These calculated values have been blurred a little, so none is exact.

The E_bind for (Al_Zn–V_O)• formed from Al_Zn• + V_O× (positive = bound) obtained with approximate HSE06 for Al on Zn's site next to a vacancy of O in InGaZnO4 (P2/m, an ordered alloy) is -0.4 eV.
Within approximate r2SCAN, the segregation energy from bulk In0.5Ga0.5As for the In0.5Al0.5As/In0.5Ga0.5As(001) heterostructure with an interfacial As atom replaced by Bi (1.44×10¹⁴ per cm²) comes to about 0.05 eV.
The predicted work of separation for CaNb2O6 (010) [Pbcn] grown on ZrO2 (001) [P42/nmc], using approximate r2SCAN+rVV10, is about 2.91 J m⁻².
Note on the N–vacancy pair moving on the O sublattice in garnet YAG (Ia-3d, singly negative) (remark: At the highest saddle the closed shell isn't the lowest electronic state): highest solute-jump saddle-point energy E_sp with approximate HSE06 is about 3.34 eV.
The E_bind for neutral pair from neutral constituents (positive = bound) for H_i-B_Si in β-silicon nitride (P63/m), according to approximate HSE06, is 4.4 eV.
Note that the approximate r2SCAN+rVV10 with HSE06 band edges valence band offset of ZrNI with respect to TeO2 for a TeO2/ZrNI heterobilayer (remark: this method failed a lab check: barrier for holes) is 0.84 eV.
